Predictions of a model fitted to DFT for possibly hypothetical materials:

In₀.₆₈₇₅Al₀.₃₁₂₅As₀.₇₅Sb₀.₂₅/In₀.₆₂₅Al₀.₃₇₅As₀.₅Sb₀.₅ heterojunction, coherently strained to (001)-oriented GaSb
functional: ML-HSE06 + SOC
remark: this method failed a lab check
band offset CBM(In₀.₆₂₅Al₀.₃₇₅As₀.₅Sb₀.₅) − CBM(In₀.₆₈₇₅Al₀.₃₁₂₅As₀.₇₅Sb₀.₂₅): 0.29 eV

Hg0.6875Zn0.3125Te/Zn0.25Cd0.75Te on CdTe(110)
functional: ML-HSE06 + SOC
remark: this method failed a lab check
band offset CBM(Zn₀.₂₅Cd₀.₇₅Te) − CBM(Hg₀.₆₈₇₅Zn₀.₃₁₂₅Te): 0.81 eV

GaAs₁₋ₓSbₓ (x = 0.0625)/In₀.₃₇₅Al₀.₃₁₂₅Ga₀.₃₁₂₅P heterojunction, coherently strained to (001)-oriented GaAs
functional: ML-HSE06 + SOC
remark: this method failed a lab check
band offset CBM(In₀.₃₇₅Al₀.₃₁₂₅Ga₀.₃₁₂₅P) − CBM(GaAs₀.₉₃₇₅Sb₀.₀₆₂₅): 0.23 eV

Cd₀.₂₅Mg₀.₇₅S₀.₆₂₅Se₀.₃₇₅/In₀.₃₁₂₅Ga₀.₆₈₇₅As₀.₂₅Sb₀.₇₅ heterojunction, coherently strained to (001)-oriented InP
functional: ML-HSE06 + SOC
remark: this method failed a lab check
band offset CBM(In₀.₃₁₂₅Ga₀.₆₈₇₅As₀.₂₅Sb₀.₇₅) − CBM(Cd₀.₂₅Mg₀.₇₅S₀.₆₂₅Se₀.₃₇₅): -0.27 eV

In0.125Ga0.875As0.3125Sb0.6875/MgS0.0625Se0.9375 on InP(001)
functional: ML-HSE06 + SOC
remark: this method failed a lab check
band offset CBM(MgS₀.₀₆₂₅Se₀.₉₃₇₅) − CBM(In₀.₁₂₅Ga₀.₈₇₅As₀.₃₁₂₅Sb₀.₆₈₇₅): 0.48 eV

In0.4375Ga0.5625Sb/In0.4375Al0.5625As0.3125Sb0.6875 on InAs(001)
functional: ML-HSE06 + SOC
remark: this method failed a lab check
band offset CBM(In₀.₄₃₇₅Al₀.₅₆₂₅As₀.₃₁₂₅Sb₀.₆₈₇₅) − CBM(In₀.₄₃₇₅Ga₀.₅₆₂₅Sb): 0.26 eV

AlAs0.4375P0.5625/In0.4375Al0.375Ga0.1875P on GaAs(001)
functional: ML-HSE06 + SOC
remark: this method failed a lab check
band offset CBM(In₀.₄₃₇₅Al₀.₃₇₅Ga₀.₁₈₇₅P) − CBM(AlAs₀.₄₃₇₅P₀.₅₆₂₅): 0.30 eV

InₓAl₁₋ₓAs (x = 0.8125)/InₓAl₁₋ₓAs (x = 0.875) heterojunction, coherently strained to (001)-oriented AlSb
functional: ML-HSE06 + SOC
remark: this method failed a lab check
band offset CBM(In₀.₈₇₅Al₀.₁₂₅As) − CBM(In₀.₈₁₂₅Al₀.₁₈₇₅As): -0.07 eV

GaSb/Al₀.₈₁₂₅Ga₀.₁₈₇₅As₀.₃₇₅Sb₀.₆₂₅ heterojunction, coherently strained to (001)-oriented InP
functional: ML-HSE06 + SOC
remark: this method failed a lab check
band offset CBM(Al₀.₈₁₂₅Ga₀.₁₈₇₅As₀.₃₇₅Sb₀.₆₂₅) − CBM(GaSb): 0.03 eV

Si₁₋ₓGeₓ (x = 0.71875)/Si₁₋ₓGeₓ (x = 0.75) heterojunction, coherently strained to (001)-oriented Si₀.₅Ge₀.₅
functional: ML-HSE06 + SOC
remark: this method failed a lab check
band offset CBM(Si₀.₂₅Ge₀.₇₅) − CBM(Si₀.₂₈₁₂₅Ge₀.₇₁₈₇₅): 0.01 eV

AlAs₁₋ₓSbₓ (x = 0.375)/In₀.₈₁₂₅Al₀.₁₈₇₅As₀.₈₇₅P₀.₁₂₅ heterojunction, coherently strained to (001)-oriented In₀.₀₆₂₅Ga₀.₉₃₇₅As
functional: ML-HSE06 + SOC
remark: this method failed a lab check
band offset CBM(In₀.₈₁₂₅Al₀.₁₈₇₅As₀.₈₇₅P₀.₁₂₅) − CBM(AlAs₀.₆₂₅Sb₀.₃₇₅): -0.41 eV

InₓAl₁₋ₓP (x = 0.375)/Zn₀.₁₂₅Cd₀.₄₃₇₅Mg₀.₄₃₇₅S heterojunction, coherently strained to (001)-oriented GaAs
functional: ML-HSE06 + SOC
remark: this method failed a lab check
band offset CBM(Zn₀.₁₂₅Cd₀.₄₃₇₅Mg₀.₄₃₇₅S) − CBM(In₀.₃₇₅Al₀.₆₂₅P): -0.23 eV

In₀.₈₇₅Ga₀.₁₂₅As₀.₄₃₇₅Sb₀.₅₆₂₅/InAs heterojunction, coherently strained to (110)-oriented InAs
functional: ML-HSE06 + SOC
remark: this method failed a lab check
band offset CBM(InAs) − CBM(In₀.₈₇₅Ga₀.₁₂₅As₀.₄₃₇₅Sb₀.₅₆₂₅): -0.41 eV

InₓGa₁₋ₓAs (x = 0.5)/In₀.₀₆₂₅Al₀.₈₁₂₅Ga₀.₁₂₅Sb heterojunction, coherently strained to (001)-oriented GaAs
functional: ML-HSE06 + SOC
remark: this method failed a lab check
band offset CBM(In₀.₀₆₂₅Al₀.₈₁₂₅Ga₀.₁₂₅Sb) − CBM(In₀.₅Ga₀.₅As): 0.36 eV

In₀.₁₂₅Al₀.₅Ga₀.₃₇₅As/InP heterojunction, coherently strained to (110)-oriented Ge
functional: ML-HSE06 + SOC
remark: this method failed a lab check
band offset CBM(InP) − CBM(In₀.₁₂₅Al₀.₅Ga₀.₃₇₅As): -0.43 eV

In₀.₃₇₅Al₀.₅₆₂₅Ga₀.₀₆₂₅N/AlₓGa₁₋ₓN (x = 0.0625) heterojunction, coherently strained to (0001)-oriented GaN
functional: ML-HSE06 + SOC
remark: this method failed a lab check
band offset CBM(Al₀.₀₆₂₅Ga₀.₉₃₇₅N) − CBM(In₀.₃₇₅Al₀.₅₆₂₅Ga₀.₀₆₂₅N): 0.53 eV

Al0.9375Ga0.0625As0.9375P0.0625/In0.0625Al0.9375As on In0.3125Ga0.6875As(110)
functional: ML-HSE06 + SOC
remark: this method failed a lab check
band offset CBM(In₀.₀₆₂₅Al₀.₉₃₇₅As) − CBM(Al₀.₉₃₇₅Ga₀.₀₆₂₅As₀.₉₃₇₅P₀.₀₆₂₅): 0.03 eV

GaSb/In₀.₃₇₅Al₀.₄₃₇₅Ga₀.₁₈₇₅P heterojunction, coherently strained to (110)-oriented InAs
functional: ML-HSE06 + SOC
remark: this method failed a lab check
band offset CBM(In₀.₃₇₅Al₀.₄₃₇₅Ga₀.₁₈₇₅P) − CBM(GaSb): -0.47 eV

In₀.₁₈₇₅Al₀.₆₂₅Ga₀.₁₈₇₅As/InₓGa₁₋ₓP (x = 0.5625) heterojunction, coherently strained to (110)-oriented GaAs₀.₅₆₂₅Sb₀.₄₃₇₅
functional: ML-HSE06 + SOC
remark: this method failed a lab check
band offset CBM(In₀.₅₆₂₅Ga₀.₄₃₇₅P) − CBM(In₀.₁₈₇₅Al₀.₆₂₅Ga₀.₁₈₇₅As): -0.35 eV

Ge/InₓGa₁₋ₓP (x = 0.6875) heterojunction, coherently strained to (001)-oriented ZnTe
functional: ML-HSE06 + SOC
remark: this method failed a lab check
band offset CBM(In₀.₆₈₇₅Ga₀.₃₁₂₅P) − CBM(Ge): 0.37 eV

InAs/ZnS0.375Se0.3125Te0.3125 on GaSb(001)
functional: ML-HSE06 + SOC
remark: this method failed a lab check
band offset CBM(ZnS₀.₃₇₅Se₀.₃₁₂₅Te₀.₃₁₂₅) − CBM(InAs): 0.82 eV

AlₓGa₁₋ₓAs (x = 0.8125)/Si₁₋ₓSnₓ (x = 0.09375) heterojunction, coherently strained to (001)-oriented Al₀.₃₇₅Ga₀.₆₂₅P
functional: ML-HSE06 + SOC
remark: this method failed a lab check
band offset CBM(Si₀.₉₀₆₂₅Sn₀.₀₉₃₇₅) − CBM(Al₀.₈₁₂₅Ga₀.₁₈₇₅As): -0.24 eV

CdSe₁₋ₓTeₓ (x = 0.875)/HgₓMg₁₋ₓTe (x = 0.125) heterojunction, coherently strained to (110)-oriented Zn₀.₄₃₇₅Cd₀.₅₆₂₅Te
functional: ML-HSE06 + SOC
remark: this method failed a lab check
band offset CBM(Hg₀.₁₂₅Mg₀.₈₇₅Te) − CBM(CdSe₀.₁₂₅Te₀.₈₇₅): 0.75 eV

In₀.₀₆₂₅Al₀.₆₈₇₅Ga₀.₂₅As₀.₇₅Sb₀.₂₅/InₓGa₁₋ₓP (x = 0.3125) heterojunction, coherently strained to (110)-oriented GaAs
functional: ML-HSE06 + SOC
remark: this method failed a lab check
band offset CBM(In₀.₃₁₂₅Ga₀.₆₈₇₅P) − CBM(In₀.₀₆₂₅Al₀.₆₈₇₅Ga₀.₂₅As₀.₇₅Sb₀.₂₅): 0.13 eV

Zn0.4375Cd0.5625Se/Zn0.625Cd0.375Se on In0.5Al0.5As(001)
functional: ML-HSE06 + SOC
remark: this method failed a lab check
band offset CBM(Zn₀.₆₂₅Cd₀.₃₇₅Se) − CBM(Zn₀.₄₃₇₅Cd₀.₅₆₂₅Se): 0.14 eV

In₀.₅₆₂₅Ga₀.₄₃₇₅As₀.₅₆₂₅P₀.₄₃₇₅/InAs₁₋ₓPₓ (x = 0.375) heterojunction, coherently strained to (001)-oriented InP
functional: ML-HSE06 + SOC
remark: this method failed a lab check
band offset CBM(InAs₀.₆₂₅P₀.₃₇₅) − CBM(In₀.₅₆₂₅Ga₀.₄₃₇₅As₀.₅₆₂₅P₀.₄₃₇₅): -0.18 eV

InP/In₀.₄₃₇₅Ga₀.₅₆₂₅As₀.₃₁₂₅Sb₀.₆₈₇₅ heterojunction, coherently strained to (001)-oriented InAs
functional: ML-HSE06 + SOC
remark: this method failed a lab check
band offset CBM(In₀.₄₃₇₅Ga₀.₅₆₂₅As₀.₃₁₂₅Sb₀.₆₈₇₅) − CBM(InP): 0.05 eV

InₓGa₁₋ₓP (x = 0.8125)/In₀.₃₁₂₅Al₀.₅Ga₀.₁₈₇₅As heterojunction, coherently strained to (001)-oriented InP
functional: ML-HSE06 + SOC
remark: this method failed a lab check
band offset CBM(In₀.₃₁₂₅Al₀.₅Ga₀.₁₈₇₅As) − CBM(In₀.₈₁₂₅Ga₀.₁₈₇₅P): 0.21 eV

In₀.₂₅Ga₀.₇₅As₀.₄₃₇₅P₀.₅₆₂₅/In₀.₁₈₇₅Al₀.₃₁₂₅Ga₀.₅As heterojunction, coherently strained to (110)-oriented GaAs
functional: ML-HSE06 + SOC
remark: this method failed a lab check
band offset CBM(In₀.₁₈₇₅Al₀.₃₁₂₅Ga₀.₅As) − CBM(In₀.₂₅Ga₀.₇₅As₀.₄₃₇₅P₀.₅₆₂₅): 0.10 eV

GaAs₁₋ₓSbₓ (x = 0.625)/In₀.₂₅Al₀.₇₅P₀.₅Sb₀.₅ heterojunction, coherently strained to (001)-oriented InP
functional: ML-HSE06 + SOC
remark: this method failed a lab check
band offset CBM(In₀.₂₅Al₀.₇₅P₀.₅Sb₀.₅) − CBM(GaAs₀.₃₇₅Sb₀.₆₂₅): 0.24 eV

AlₓGa₁₋ₓP (x = 0.5)/AlAs₁₋ₓPₓ (x = 0.0625) heterojunction, coherently strained to (110)-oriented GaAs
functional: ML-HSE06 + SOC
remark: this method failed a lab check
band offset CBM(AlAs₀.₉₃₇₅P₀.₀₆₂₅) − CBM(Al₀.₅Ga₀.₅P): 0.05 eV

Al0.1875Ga0.8125As/InAs0.875Sb0.125 on GaSb(001)
functional: ML-HSE06 + SOC
remark: this method failed a lab check
band offset CBM(InAs₀.₈₇₅Sb₀.₁₂₅) − CBM(Al₀.₁₈₇₅Ga₀.₈₁₂₅As): -0.32 eV